The ML-estimated minimum direct gap exhibited by Al0.1AsB0.9 is 2.05 eV.